{"formula": "Nb₂NiS₅(1 0 -1) surface", "sg": "#12", "xc": "ML-r2SCAN+rVV10", "workfunction [eV]": 5.5}
{"formula": "La₂Sn₇Y", "sg": "#65", "case": "Sn–Y antisite pair, charge: 0", "xc": "ML-r²SCAN", "swap energy ΔE_swap for two nearby atoms [eV]": 1.5}